Crystal & Space group & Case & Method & Remark & Donor level (+1/0) above E_v [eV] \\
\hline
PbSe & Fm-3m & interstitial H & ML-hybrid DFT (HSE06) & further charges may be stable & 0.7 \\